A fitted model's guesses for materials that may not exist (not calculations).

[ML-DFT-r2SCAN] Mg-doped Ni at 750 K: ΔG_seg (bulk → GB) = -0.55 eV